Estimates for ideal, clean interfaces

Formula & Functional & Remark & Work of separation [J/m²] \\
\hline
TaNi3(100) [Pmmn]/Ta(110) [Im-3m] & ML-predicted r²SCAN+rVV10 & - & 5.16 \\
interface between Sc(0001) and CaO(110) & ML-predicted r²SCAN+rVV10 & this method failed a lab check: a work of adhesion's change between two substrates & 1.86 \\
Co2Si(101) [Pnma]/MnTe(0001) [P63/mmc] & ML-predicted r²SCAN+rVV10 & this method failed a lab check: work of separation & 1.99 \\
CaCrO4(100) [I41/amd]/RbDyS2(0001) [R-3m] & ML-predicted r²SCAN+rVV10 & - & 0.35 \\
PdCoO2(01-15) [R-3m]/MgCu2(111) [Fd-3m] & ML-predicted r²SCAN+rVV10 & - & 3.27 \\
I-42d AgAlSe2(101) on I-42m Cu2HgSiTe4(001) & ML-predicted r²SCAN+rVV10 & - & 0.45 \\
P63/mmc WSe2(0001) on R-3 CaSnO3(10-14) & ML-predicted r²SCAN+rVV10 & - & 0.38 \\
Ti2AlN(0001) [P63/mmc]/SrS(100) [Fm-3m] & ML-predicted r²SCAN+rVV10 & this method failed a lab check: work of separation & 1.28 \\